Approximate values: calculated results with some random noise added.

Method: approximate HSE06 + spin-orbit coupling; property: valence-band edge of In0.0625Ga0.9375As above that of In0.0625Al0.9375As; structure: InGaAs (In content 6.25%)/InAlAs (In content 6.25%) (substrate: GaAs(110)); value: about 0.66 eV.
With exchange and correlation described by approximate HSE06 + spin-orbit coupling, the valence-band edge of Al0.5Ga0.5N above that of Al0.0625Ga0.9375N for AlGaN (Al content 50%)/AlGaN (Al content 6.25%) (substrate: GaN(10−10)) (remark: this method failed a lab check: barrier for holes) is about -0.18 eV.
In this work, the valence-band edge of ZnTe above that of MgSe0.8125Te0.1875 for ZnTe/MgSeTe (Te content 18.75%) (substrate: GaSb(001)) at the approximate HSE06 + spin-orbit coupling level is about 1.25 eV.
The valence-band edge of In0.125Ga0.875N above that of Al0.0625Ga0.9375N for InGaN (In content 12.5%)/AlGaN (Al content 6.25%) (substrate: GaN(0001)) (remark: this method failed a lab check: barrier for holes), according to approximate HSE06 + spin-orbit coupling, is about 0.16 eV.
Our approximate HSE06 + spin-orbit coupling estimate of the valence-band edge of MgS0.875Se0.125 above that of Al0.25Ga0.75As for MgS0.875Se0.125/Al0.25Ga0.75As on Al0.25Ga0.75As(110) is -2.46 eV.
In the case of InAlP (In content 18.75%)/GaP (substrate: GaP(001)), the valence-band edge of In0.1875Al0.8125P above that of GaP from approximate HSE06 + spin-orbit coupling is -0.56 eV.
We report the approximate HSE06 + spin-orbit coupling valence-band edge of Hg0.3125Mg0.6875S above that of Cd0.125Mg0.875S for HgMgS (Hg content 31.25%)/CdMgS (Cd content 12.5%) (substrate: GaAs(001)) as about 0.51 eV.
